CoP$_3$ skutterudite; ML-DFT (r2SCAN); density: 4.4 g/cm³
monoclinic Li$_2$MgSe$_4$Si in P2$_1$/c, at 300 K; ML-DFT (r2SCAN); lattice thermal conductivity in 100 nm grains: 1.7 W/(m K)
orthorhombic CsGdSe$_3$Zn in Cmcm; ML-r2SCAN+rVV10; electron density of states mass: 4 m_e
hexagonal CdSe(10$\bar{1}$0) covered by trigonal BaZnO$_2$(10$\bar{1}$0); ML-r2SCAN+rVV10; shortest distance across: 2.1 Å